Machine-learning estimates, not calculations

Q: What does estimated HSE06 give for substitutional Y on the Hf site adjacent to Re on the Hf sublattice in monoclinic HfO2 in P21/c (remark: shallow levels aren't counted)?
A: The 0/-1 charge-state transition energy above the VBM is 3.95 eV.

Task: estimate the surrogate HSE06 result for substitutional C on the Si site directly beside a single Na atom replacing Si in β-Si3N4 (remark: shallow levels aren't counted).
Answer: ε(-1/-2) − E_V 2.26 eV

Q: What does ML-estimated HSE06 give for substitutional B on the C site directly beside an extra Na atom between lattice sites in 3C-SiC (remark: shallow levels aren't counted)?
A: The +1/0 level relative to the VBM is 0.23 eV.